a-Ca0.38Si0.33Hf0.29O0.97N0.43; ML-r2SCAN (remark: a learned potential made the glass); static relative permittivity 13.4
a-S50B25Sn25; ML-r2SCAN (remark: a learned potential made the glass); static relative permittivity 15.0
amorphous Sb50Si23Te16Sn11; ML-r2SCAN (remark: a learned potential made the glass); static relative permittivity 33.5
a-(TiO2)0.69(BaO)0.31; ML-r2SCAN (remark: a learned potential made the glass); static relative permittivity 20.4
a-In20As6Te74 (at.%); ML-r2SCAN (remark: a learned potential made the glass); static relative permittivity 30.1
amorphous In68Sn28Zn4 oxide; ML-r2SCAN (remark: a learned potential made the glass); static relative permittivity 15.8
a-Y46C50O4 (at.%, 2.329 g/cc); ML-r2SCAN (remark: a learned potential made the glass); static relative permittivity 16.8
a-(GeO2)0.48(SnO2)0.4(ZnO)0.12; ML-r2SCAN (remark: a learned potential made the glass); static relative permittivity 11.1
amorphous Ti40Al36Hf24 oxide; ML-r2SCAN (remark: a learned potential made the glass); static relative permittivity 18.1
amorphous Fe54Ti46 oxide; ML-r2SCAN (remark: a learned potential made the glass); static relative permittivity 22.8
a-Si68H32 (2.073 g/cc); ML-r2SCAN (remark: a learned potential made the glass); static relative permittivity 12.6
amorphous Sn46In35Ga19 oxide; ML-r2SCAN (remark: a learned potential made the glass); static relative permittivity 14.8